Cs7NaPb8 intermetallic (space group Cmc21, orthorhombic) / ML-r²SCAN+rVV10 / mean electron effective mass: 0.60 electron masses
Rb2SrF4 (space group Pbam), (110) surface / ML-r²SCAN+rVV10 / ionization potential: 6.04 eV
GST124(0001) on cesium chloride (110) / ML-r²SCAN+rVV10 with HSE06 band edges / valence offset (film less substrate): 2.24 eV
tin(100)/magnesium aluminate (001) / ML-r²SCAN+rVV10 with HSE06 band edges / electron barrier: 3.40 eV